README: all listed values are machine-learned estimates of what the stated method would give and should not be cited as calculations or measurements. Some random noise has been added.

Result for hafnium at an interstitial site held at a cluster of one Te substituted next to a vacancy in Ge, ML-hybrid DFT (HSE06) level, sequential binding energy (energy with which the preformed neutral cluster holds one further neutral interstitial): 2.7 eV.
For the Se_Ge substitutional defect at the interface that Ge(001) forms with Ir (fcc) (remark: an idealized interface), the energy of segregation (dopant at the optimal interface site minus dopant in the semiconductor) expected from ML-DFT (r2SCAN) is -2.00 eV.
The ML-DFT (r2SCAN) data give the segregation energy (energy change on moving the dopant from inside the semiconductor to its most stable interface site) for a substitutional arsenic atom at the boundary between Si(110) and a film of PtGe₂ (remark: an idealized interface) as -0.9 eV.
What does ML-hybrid DFT (HSE06) give for the Eb (neutral defects, energy released on pairing) of P on Hf's site next to interstitial Nb in HfO2 (Pca21)? 4.2 eV.
The ML-r²SCAN+rVV10 number for the work of adhesion (energy per area to part the interface into relaxed surfaces, leaving the impurity where the energy is lower) of rutile-type TiO₂(100) covered first with a sheet density of 8.6e14 nitrogen atoms per cm² and then with Co(0001) (remark: this method failed a lab check: a work of adhesion's change between two substrates) is 0.4 J/m².
If ML-hybrid DFT (HSE06) is used for the V(Ga)–Cu(Ga) complex in wurtzite GaN, the resulting binding energy of the complex for neutral defects (positive means attraction) is 1.23 eV.
Within the ML-DFT (r2SCAN) approximation, the relaxed work of separation (impurity left on the energetically preferred surface) for CaF₂(111) coated with Sb(0001), with 1.29 ML of chlorine at the boundary (remark: not checked against measurements) takes the value 0.1 J/m².
The predicted binding energy (positive if they attract) (between neutral defects) for a complex of substitutional Sb on the O site and substitutional Be on the Si site in zircon-type ZrSiO₄, using ML-hybrid DFT (HSE06), is about 5.1 eV.
Our ML-r²SCAN+rVV10 estimate of the interfacial work of separation (both surfaces relaxed, impurity retained by the one that binds it more strongly) for the Zn(0001)/rutile-type TiO₂(110) interface with 9.1 atoms/nm² of nitrogen (remark: this method failed a lab check: a work of adhesion's change between two substrates) is about 0.47 J/m².
If ML-DFT (r2SCAN) is used for Pd₂Ge on Si(111) with sulfur on a host lattice site at the interface (remark: an idealized interface), the resulting minimum segregation energy (interface minus semiconductor interior, at the most favourable site) is -1.68 eV.
Based on ML-hybrid DFT (HSE06), the binding energy (positive if they attract) (between neutral defects) for a vacancy of In next to Br on O's site in InGaZnO4 (P2/m, an ordered alloy) is estimated at 3.81 eV.
Within the ML-hybrid DFT (HSE06) approximation, the binding energy (isolated defects minus complex) for neutral pair from neutral constituents for the (Cu_i + Bi_F) complex in fluorite CaF2 takes the value 4.13 eV.
The ML-DFT (r2SCAN) functional places the interfacial segregation energy for the zinc interstitial at the interface of Si(001) with an overlayer of amorphous Sc₀.₈Y₀.₂O₁.₅ (remark: an idealized interface; a learned potential made the glass) at about -0.71 eV.
Density functional theory with ML-hybrid DFT (HSE06) puts the complex binding energy (neutral pair from neutral constituents, isolated defects minus complex) for Zr on Ge's site next to interstitial Ag in zinc-blende SiGe (F-43m, an ordered alloy) at about 2.60 eV.
The short answer is that the ML-DFT (r2SCAN) relaxed work of separation (cost per unit area of detaching the film, with the impurity on the more favourable face) for Rh(111) on corundum-type Al₂O₃(0001) with an amount of oxygen equivalent to 0.62 ML trapped beneath the film (remark: not checked against measurements) is 0.5 J/m².
Entry for the C_i–Zn_Si complex in zinc blende SiGe (long-range-ordered alloy): ML-hybrid DFT (HSE06) binding energy (positive if they attract) (between neutral defects) = 1.5 eV.
The ML-r²SCAN+rVV10 result for the relaxed work of separation (cost per unit area of detaching the film, with the impurity on the more favourable face) of the Pb(001)/Mo₂C(101) stack with 10.2 nitrogen atoms per square nanometre between the layers (remark: this method has passed no lab check, and failed one on pairs that react) is 0.7 J/m².
